Machine-learning estimates, not calculations

We ran surrogate r2SCAN+rVV10 on Pm-3m Ni3Ge(110) on P-3m1 AgScSe2(10-10) (remark: this method failed a lab check: work of separation) and found that its work of separation is 2.26 J/m². We ran surrogate r2SCAN+rVV10 on the cubic TbHg(111)/cubic TmMg(110) interface and found that its work of separation is 2.14 J/m². We ran surrogate r2SCAN+rVV10 on the orthorhombic CrB(021)/rhombohedral Sb(01$\bar{1}$5) interface and found that its work of separation is 2.69 J/m². When the cubic LaH$_{2}$(111)/scheelite-type SrZnF$_{4}$(112) interface is calculated with surrogate r2SCAN+rVV10 (remark: this method failed a lab check: work of separation), the work of separation is 1.3 J/m². When the trigonal Sb$_{2}$Te(0001)/rhombohedral Sr$_{2}$NBr(10$\bar{1}$1) interface is calculated with surrogate r2SCAN+rVV10 (remark: this method failed a lab check: work of separation), the work of separation is 0.38 J/m². We ran surrogate r2SCAN+rVV10 on La(111) on baddeleyite-structured ZrO$_{2}$(001) (remark: this method failed a lab check: a work of adhesion's change between two substrates) and found that its work of separation is 1.87 J/m². We ran surrogate r2SCAN+rVV10 on the hexagonal Nb$_{3}$Te$_{4}$(10$\bar{1}$0)/monoclinic BiVO$_{4}$(010) interface (remark: this method failed a lab check: work of separation) and found that its work of separation is 1.26 J/m². We ran surrogate r2SCAN+rVV10 on the hexagonal PbI$_{2}$(0001)/orthorhombic YCuS$_{2}$(100) interface and found that its work of separation is 0.25 J/m². We ran surrogate r2SCAN+rVV10 on the cubic HfN(100)/face-centered cubic Al(100) interface and found that its work of separation is 1.95 J/m². When the delafossite PtCoO$_{2}$(01$\bar{1}$2)/cubic Yb(111) interface is calculated with surrogate r2SCAN+rVV10, the work of separation is 2.97 J/m². We ran surrogate r2SCAN+rVV10 on R-3m KPrO2(0001) on R-3m Bi2Te2S(0001) and found that its work of separation is 0.39 J/m². We ran surrogate r2SCAN+rVV10 on I4/mmm Pa(101) on Fd-3m Ge(111) (remark: this method failed a lab check: work of separation) and found that its work of separation is 2.59 J/m². We ran surrogate r2SCAN+rVV10 on the orthorhombic RuSb$_{2}$(110)/cubic La$_{2}$O$_{3}$(110) interface and found that its work of separation is 0.82 J/m². When the rhombohedral HgIn(11$\bar{2}$0)/face-centered cubic Pd(100) interface is calculated with surrogate r2SCAN+rVV10, the work of separation is 3.06 J/m². We ran surrogate r2SCAN+rVV10 on the hexagonal Mg(10$\bar{1}$0)/body-centered cubic Mo(100) interface and found that its work of separation is 2.83 J/m². We ran surrogate r2SCAN+rVV10 on AgMg(110) on BeAl$_{2}$O$_{4}$(100) (remark: this method failed a lab check: a work of adhesion's change between two substrates) and found that its work of separation is 1.97 J/m². When the tetragonal NiSi$_{3}$P$_{4}$(102)/rhombohedral ZnPtF$_{6}$(01$\bar{1}$2) interface is calculated with surrogate r2SCAN+rVV10, the work of separation is 1.26 J/m². We ran surrogate r2SCAN+rVV10 on Al(111) on diamond-structured C(110) (remark: this method failed its lab check) and found that its work of separation is 3.53 J/m². When the hexagonal MoC(10$\bar{1}$0)/orthorhombic Pb$_{3}$O$_{4}$(100) interface is calculated with surrogate r2SCAN+rVV10 (remark: this method failed a lab check: work of separation), the work of separation is 1.54 J/m². When CuZn(110) on B-terminated HfB$_{2}$(0001) is calculated with surrogate r2SCAN+rVV10 (remark: this method has passed no lab check, and failed one on pairs that react), the work of separation is 3.44 J/m². We ran surrogate r2SCAN+rVV10 on the cubic LaMg(100)/tetragonal Cr$_{5}$B$_{3}$(112) interface and found that its work of separation is 3.05 J/m². When the orthorhombic YAlO$_{3}$(100)/InSe(0001) (P$\bar{6}$m2) interface is calculated with surrogate r2SCAN+rVV10, the work of separation is 0.33 J/m². We ran surrogate r2SCAN+rVV10 on the rhombohedral PdCoO$_{2}$(01$\bar{1}$5)/hexagonal NbN(10$\bar{1}$2) interface and found that its work of separation is 4 J/m². When the body-centered cubic Nb(100)/cubic Si(110) interface is calculated with surrogate r2SCAN+rVV10 (remark: this method failed a lab check: work of separation), the work of separation is 4.23 J/m². When the α-Ga(001)/cubic ZrN(100) interface is calculated with surrogate r2SCAN+rVV10, the work of separation is 1.63 J/m². When the tetragonal Hf$_{3}$Si$_{2}$(100)/body-centered cubic Mo(110) interface is calculated with surrogate r2SCAN+rVV10, the work of separation is 4.18 J/m². We ran surrogate r2SCAN+rVV10 on the wurtzite CuI(10$\bar{1}$0)/tetragonal RbN$_{3}$(001) interface and found that its work of separation is 0.21 J/m². When Ce(111) on LiF(110) is calculated with surrogate r2SCAN+rVV10 (remark: this method failed a lab check: a work of adhesion's change between two substrates), the work of separation is 0.77 J/m². When the tetragonal SnO(001)/orthorhombic Sc$_{2}$Se$_{3}$(001) interface is calculated with surrogate r2SCAN+rVV10, the work of separation is 0.43 J/m². We ran surrogate r2SCAN+rVV10 on I4/mmm In(001) on Fd-3m LiZn(110) and found that its work of separation is 1.52 J/m². When the hexagonal Re(0001)/cubic PrB$_{6}$(111) interface is calculated with surrogate r2SCAN+rVV10, the work of separation is 3.35 J/m². We ran surrogate r2SCAN+rVV10 on the monoclinic Sr$_{2}$Ru$_{3}$O$_{10}$(100)/wurtzite-stannite Cu$_{2}$HgSiS$_{4}$(010) interface (remark: this method failed a lab check: work of separation) and found that its work of separation is 0.51 J/m².